A fitted model's guesses for materials that may not exist (not calculations)

When amorphous Ge0.7In0.3O1.85 on GaN is calculated with ML-r²SCAN with hybrid band edges (remark: a learned potential made the glass; this method failed a lab check), the electron barrier is -0.20 eV.
We ran ML-r²SCAN+D3 on amorphous Te0.82Ge0.18 (remark: a learned potential made the glass) and found that its estimated gap without tail states is 0.92 eV.
We ran ML-r2SCAN on La2Zr2O7 (C2/m, #12) (remark: without LO-TO splitting) and found that its highest zone-center phonon frequency is 783 cm-1.
We ran ML-r²SCAN+rVV10 on Ba3Se4O11 (C2221, #20) and found that its shear modulus is 19.9 GPa.
When amorphous Co0.41Ni0.31B0.28 is calculated with ML-r2SCAN (remark: a learned potential made the glass; the modulus is about 15% above a fully relaxed glass's), the Young's modulus is 173 GPa.
When the (001) surface of YIn6Rh4Au3 (P2/m) is calculated with ML-r2SCAN, the adsorption energy of N by r2SCAN is 1.11 eV.
When Ta on Hf's site in Hf3ZrS8 (R-3m) is calculated with ML-HSE06 (remark: further charges may be stable), the transition level above valence band (0/-1) is 1.73 eV.
We ran ML-r²SCAN with HSE06's shift on amorphous Te0.38Se0.34Ge0.23Ag0.05 (remark: a learned potential made the glass; this method failed a lab check) and found that its estimated Tauc gap is 0.75 eV.
When Zn0.1875Cd0.8125Te/Cd0.5Mg0.5Te on Cd0.8125Mg0.1875Te(001) is calculated with ML-HSE06+SOC (remark: this method failed a lab check), the hole barrier from the first layer into the second is 0.36 eV.
When LaAlO3(10−14) covered by Cd(0001) is calculated with ML-r²SCAN+rVV10 (remark: this method failed a lab check), the work of separation is 0.63 J/m².
When MnSi(BO3)2 (R-3, #148) is calculated with ML-r²SCAN+U, the mean electron effective mass is 5.2 m_e.
We ran ML-HSE06 on Mg3IrH6 (P-1, #2) and found that its estimated band gap is 1.38 eV.
We ran ML-r²SCAN with HSE06 band edges on a TiPdGe/ZnSe(001) Schottky junction (remark: this method failed a lab check) and found that its electron barrier is 1.02 eV.
When an In0.8125Ga0.1875As0.4375Sb0.5625/In0.6875Ga0.3125As0.6875Sb0.3125 heterostructure grown on GaSb(001) is calculated with ML-HSE06+SOC (remark: this method failed a lab check), the hole barrier from the first layer into the second is 0.21 eV.
When Bi2Ge3O9 (P63/m, #176) is calculated with ML-r2SCAN, the electronic permittivity is 3.73.
When Ca2Hf3Mg2Ti3N2 (R3m, #160) is calculated with ML-r2SCAN, the plasma energy in r2SCAN is 2.33 eV.